Co₂Te₂BrCl (Pmm2, orthorhombic)
functional: ML-r²SCAN+rVV10
plasma energy: 0.87 eV

La4Mg8Ir7Rh2 (Pmma)
functional: ML-r2SCAN
plasma energy: 2.92 eV

Al₃Y₂ (Cmce, orthorhombic)
functional: ML-r2SCAN
plasma energy: 3.19 eV

Ga₂Ni₄Y₂Ba (C2/m, monoclinic)
functional: ML-r2SCAN
plasma energy: 3.21 eV

Ir₂RhYB₂ (Cmmm, orthorhombic)
functional: ML-r2SCAN
plasma energy: 4.59 eV

Cu11Al9 (C2/m)
functional: ML-r2SCAN
plasma energy: 5.93 eV

AuAs₄ (P2₁/c, monoclinic)
functional: ML-r²SCAN+rVV10
plasma energy: 3.23 eV

Mn₄WHf (F4̄3m, cubic)
functional: ML-r2SCAN
plasma energy: 1.81 eV

Sn₂Zr₁₅B₆Te₃S₄ (I4/mcm, tetragonal)
functional: ML-r²SCAN+rVV10
plasma energy: 2.14 eV

Cu₄LaGe₂ (Cmmm, orthorhombic)
functional: ML-r2SCAN
plasma energy: 5.67 eV

Ca2Cu2Ag (C2/c)
functional: ML-r2SCAN
plasma energy: 3.94 eV

Fe5Sb (C2/m)
functional: ML-r2SCAN
plasma energy: 4.78 eV

Ag2Br3Cl (Pm)
functional: ML-r²SCAN+rVV10
plasma energy: 2.39 eV

PdCoAu5 (Cmmm)
functional: ML-r2SCAN
plasma energy: 4.66 eV

Nb4GaC2S (P-6m2)
functional: ML-r2SCAN
plasma energy: 4.61 eV

Rh₉CrSc₂ (P4/mmm, tetragonal)
functional: ML-r2SCAN
plasma energy: 4.37 eV

SnCu₂AcBa₂N₉ (Cmcm, orthorhombic)
functional: ML-r2SCAN
plasma energy: 2.05 eV

AuPt₃MnMg (P2/m, monoclinic)
functional: ML-r2SCAN
plasma energy: 4.38 eV

D03 Mg₃Tb
functional: ML-r2SCAN
plasma energy: 4.60 eV

Ti₄MgCoSr₂ (Amm2, orthorhombic)
functional: ML-r2SCAN
plasma energy: 1.98 eV

WLaEu₂C₄ (Pmn2₁, orthorhombic)
functional: ML-r2SCAN
plasma energy: 1.15 eV

AlZnPt₆ (P4/mmm, tetragonal)
functional: ML-r2SCAN
plasma energy: 5.64 eV

VCr₂S₄ (Pbam, orthorhombic)
functional: ML-r2SCAN
plasma energy: 1.27 eV

Pt₃Mg₃Y₂La (Amm2, orthorhombic)
functional: ML-r2SCAN
plasma energy: 3.25 eV